Surrogate-model predictions:

With ML-r2SCAN meta-GGA, we obtain for cubic Sn$_2$V$_3$Sb [No. 229] an enthalpy of formation of -0.05 eV atom⁻¹.
With ML-r2SCAN meta-GGA, we obtain for tetragonal Ca$_3$Cu$_5$Ni$_3$Pd [No. 99] an enthalpy of formation of -0.14 eV atom⁻¹.
Calculations on orthorhombic Hf$_2$Sc$_3$Si$_2$As [No. 48] with ML-DFT-LDA yield an enthalpy of formation of -0.90 eV atom⁻¹.
Calculations on tetragonal HfTa$_3$Sb$_2$ [No. 99] with ML-r2SCAN meta-GGA yield an enthalpy of formation of -0.22 eV atom⁻¹.